Approximate values from a learned model for possibly hypothetical materials.

When a-Te-Ge-Ga-Se (30 at.% Ge, 12 at.% Ga and 9 at.% Se, balance Te) is calculated with ML-r²SCAN (remark: a learned potential made the glass), the static dielectric constant is 22.7.

We ran ML-r²SCAN on Pd2RhFe3 (Cmmm) and found that its plasma frequency is 5.48 eV.

We ran ML-r2SCAN+rVV10 on a learned potential's paths on O vacancy (V(O)) diffusion in MoHf2O5 (P-1) (ion charge: -2, path: the easiest) and found that its migration barrier is 1.29 eV.

When the (114) surface plane of Au4Cu8Rb9 (P-4m2) is calculated with ML-r²SCAN, the adsorption energy of N by r2SCAN is 0.54 eV.

When La3CsTeSe2 (P4/nmm) is calculated with ML-HSE, the estimated band gap is 0.00 eV.

When ZnCdPrKS4 (P321) (300 K) is calculated with ML-r²SCAN, the isotopically pure lattice thermal conductivity is 1.31 W/(m K).

We ran ML-r2SCAN, quasi-harmonic to first order on Ru10Ir9FeMn2 (P3121) and found that its mean linear thermal expansion at 300 K by r2SCAN is 7.3 10⁻⁶/K.

When the (11-20) surface of Fe4GeSi (P3m1) is calculated with ML-r²SCAN, the surface energy is 1.61 J/m².

We ran ML-r2SCAN+rVV10 on the (110) surface plane of Ge2PbSe6 (I-42d) and found that its ionization potential is 5.64 eV.

When the (10-1) surface plane of MnCa5S6 (C2/m) is calculated with ML-r²SCAN, the surface energy is 0.48 J/m².

When a vacancy on the S sublattice in ZrAg4S4 (I-42m) is calculated with ML-r2SCAN+rVV10 with HSE06 band edges (remark: further charges may be stable), the transition level above valence band (0/-1) is 2.18 eV.

We ran ML-r²SCAN on GaBa2N2F (Pnma) and found that its hole mass is 2.07 m_e.

We ran ML-r²SCAN on RhNi4Mg (F-43m) and found that its bulk modulus is 179 GPa.

When LaBe4Ge2 (P42/mnm) is calculated with ML-r²SCAN, the estimated band gap is 0.00 eV.

We ran ML-r²SCAN on IrBaGe (P213) and found that its bulk modulus is 76 GPa.

We ran ML-HSE on a neutral vacancy on the O sublattice in NbAg3O4 (P-43n) (at the O-rich extreme) and found that its defect formation energy is 2.98 eV.

When Si incorporated on the vanadium sublattice in VBiO4 (I41/a) is calculated with ML-HSE (remark: further charges may be stable), the transition level above valence band (0/-1) is 0.33 eV.

When the (100) surface plane of CaSrSi (Pnma) is calculated with ML-r²SCAN, the surface energy is 0.68 J/m².

When Y2Ag4Zn5 (Fmmm) is calculated with ML-r²SCAN, the plasma frequency is 4.07 eV.

When ordered ZrCuSiAs0.5Sb0.5 (P4mm) is calculated with ML-r²SCAN, the plasma frequency is 3.37 eV.

When Mo5Ni2V2O21 (P3m1) is calculated with ML-r2SCAN+U, the estimated band gap is 1.24 eV.

We ran ML-r²SCAN on Ir alloyed with In (T = 550 K) and found that its free energy of segregation to grain boundaries is -0.80 eV.

We ran ML-HSE06 + SOC on an InxAl1−xP (x = 0.3125)/Si1−xGex (x = 0.40625) heterostructure on Si0.75Ge0.25(001) (remark: this method failed a lab check) and found that its electron barrier from the first layer into the second is 0.00 eV.

When NiMnPdS4 (Imma) is calculated with ML-r²SCAN, the estimated band gap is 0.00 eV.

When a neutral vacancy on the N sublattice in Zr2ZnN3 (Pnma) (at the N-rich extreme) is calculated with ML-r²SCAN, the defect formation energy is 2.74 eV.

We ran ML-r²SCAN on W-P amorphous alloy (16 at.% P, balance W) (remark: a learned potential made the glass; the modulus is about 15% above a fully relaxed glass's) and found that its Young's modulus is 226 GPa.

When a-SiNbON (17.9 at.% Si, 17.2 at.% Nb, 37 at.% O and 27.9 at.% N) is calculated with ML-r2SCAN+rVV10 (remark: a learned potential made the glass), the Young's modulus is 121 GPa.

When Ir5SrB3 (Cm) is calculated with ML-r²SCAN, the energy of formation is -0.41 eV per atom.

We ran ML-HSE on the (001) surface plane of C7H14Ag2N4S2 (P-1) (from the bulk band edges) and found that its ionization potential is 6.21 eV.

When BL VRhTe4 is calculated with ML-r2SCAN+rVV10 (remark: this method failed a lab check), the work of separation is 0.417 J/m².

When FeMn4Zr5 (P4/mmm) is calculated with ML-r²SCAN, the plasma frequency is 3.48 eV.

We ran ML-r²SCAN on Ga3Rh4Zr (R-3m) and found that its estimated band gap is 0.00 eV.